These calculated values have been blurred a little, so none is exact

crystal; space group; case; theory; remark; result
bixbyite In2O3; -; interstitial O in the first coordination shell of Zr on the In sublattice; approximate HSE06; -; pair binding energy for a Fermi level at mid-gap 0.78 eV
4H-SiC; -; S substituting for C adjacent to the C-on-Si substitution; approximate HSE06; C_Si–S_C can rearrange into a lower defect; association energy for C_Si(0) + S_C(0) → C_Si–S_C(0) 2.31 eV
monoclinic HfO2; -; Mg on Hf's site next to Mg on Hf's site; approximate HSE06; -; fixed-charge binding energy (q = -2) 0.58 eV
monoclinic Ga2O3; -; C at a site normally held by O directly beside the Mg-on-Ga substitution; approximate HSE06; -; binding energy, neutral complex from neutral partners 0.73 eV
diamond cubic Si; Fd-3m; Al on Si's site next to Te on Si's site; approximate HSE06; -; energy lowering upon pairing, Al_Si(-1) + Te_Si(+1) → Al_Si–Te_Si(0) 0.14 eV
anatase TiO2; I41/amd; substitutional F on the O sublattice beside a F atom occupying an O site; approximate HSE06; -; binding energy (positive if they attract) (Fermi level at mid-gap) 0.16 eV
C; Fd-3m; first-neighbour pair formed by the S_C substitutional defect and a single S atom replacing C; approximate HSE06; -; charge-conserving binding energy for S_C(0) + S_C(0) → S_C–S_C(0) 1.07 eV
Hf0.5Zr0.5O2 in hafnia's polar orthorhombic form, with Hf and Zr in alternate (001) planes; -; complex of La replacing a Zr atom and substitutional Ti on the Hf sublattice; approximate HSE06; "the host may rearrange around La_Zr–Ti_Hf(+1); the host may rearrange around La_Zr(+2); the host may rearrange around Ti_Hf(+2)"; binding energy (positive if they attract) (Fermi level at the host's own trapped hole's level) 0.06 eV
wurtzite GaN; -; F_i defect in the first coordination shell of the Ca-on-Ga substitution; approximate HSE06; "Ca_Ga–F_i(+1) can rearrange into a lower defect; Ca_Ga–F_i can rearrange into a lower defect; F_i can rearrange into a lower defect"; complex binding energy for total charge +1 0.67 eV